| Compound | Theory | ρ_mass [g/cm^3] |
|---|---|---|
| amorphous As56La37Ti7 oxynitride with 15% N | an ML model of a learned potential | 4.99 |
| amorphous Ge₇As₂₅Te₂₁S₄₇ (at.%) | an ML model of a learned potential | 3.67 |